Machine-learning estimates for materials that may not exist (not first-principles results)

[ML-r2SCAN] FrVSe2 [R-3m]: effective mass of holes in the a–b plane = 1.81 m0
[ML-r2SCAN+U+rVV10] CoInPF6 [P3]: effective mass of holes in the a–b plane = 3.8 m0
[ML-r2SCAN] ordered Sn0.25Ge0.25Si0.5 [I-42d]: effective mass of holes in the a–b plane = 0.250 m0
[ML-r2SCAN+U] CoKRb2OF5 [I4mm]: effective mass of holes in the a–b plane = 10.6 m0